ML-HSE06+D3 gives LiSbH6 [P-3] an estimated energy gap of 3.98 eV.
ML-r2SCAN meta-GGA predicts that the SiO2–OsTi interface (remark: a learned potential made the glass; this method failed a lab check) has an EWF of 3.84 eV.